Approximate values: calculated results with some random noise added.

System: Zn replacing Al or In at the interface of In0.5Al0.5As grown on InP(001) (0.72×10¹⁴ per cm²); functional: approximate DFT (r2SCAN); interfacial segregation energy relative to bulk InP: about -0.01 eV.
With approximate DFT (r2SCAN), the interfacial segregation energy relative to bulk GaAs for the Al0.25Ga0.75As/GaAs(001) heterostructure with an interfacial As atom replaced by C (0.78×10¹⁴ per cm²) is -0.1 eV.
This section concerns C in place of Ge at the interface of GaAs on Ge(001) (0.78×10¹⁴ per cm²), whose segregation energy relative to bulk germanium in approximate DFT (r2SCAN) is about -0.32 eV.
[approximate DFT (r2SCAN)] The interfacial segregation energy relative to bulk GaN for the AlN/GaN(0001) heterostructure with an interfacial N atom replaced by Sb (2.85×10¹⁴ per cm²) is 0.0 eV.
The approximate DFT (r2SCAN) result for the interfacial segregation energy relative to bulk GaAs of Sc replacing Ga or In at the interface of In0.25Ga0.75As grown on GaAs(001) (1.56×10¹⁴ per cm²) is -0.29 eV.
Method: approximate hybrid DFT (HSE06); property: interfacial segregation energy relative to bulk InP; structure: Fe replacing Ga or In at the interface of In0.5Ga0.5As grown on InP(001) (1.43×10¹⁴ per cm²); value: about -0.1 eV.
